Estimates, from a fitted model

# ML-estimated transverse sound velocity [km/s]; ML-estimated average volume per atom [Å³]; ML-estimated total thermal conductivity [W/m·K]; ML-estimated shear modulus [GPa]
La0.92Ce0.08 | 1.47, 37.3, 8, 14.2
Ba0.92Ni4Sb5.24Sn6.76 | 2.39, 23.0, 17, 43.2
IrO1.9Cl0.1 | 2.71, 11.28, 41, 79
F2 | 1.38, 15.15, 2.3, 3.52
ScOV3 | 3.68, 13.27, 12, 70
KTaPS6 | 1.80, 24.9, 1.3, 10.0
Be1.92Mg0.08SiO4 | 5.7, 8.91, 15, 98
LaPd3O4 | 2.62, 12.85, 5.3, 57
Ta3AlInO | 2.69, 15.74, 4.1, 86
CsGeTe3 | 1.18, 39.0, 0.59, 6.8
NbAg3S4 | 1.61, 25.1, 1.1, 12.0
Ga0.05Al3.95C | 4.81, 14.48, 16, 65
Lu3WGa3O12 | 2.95, 11.64, 2.0, 73
Be0.25S0.75 | 2.85, 19.64, 4.8, 16.1
bromine monochloride | 1.27, 30.6, 1.2, 4.62
LuNi0.75Co0.25Sb | 2.54, 20.0, 2.6, 61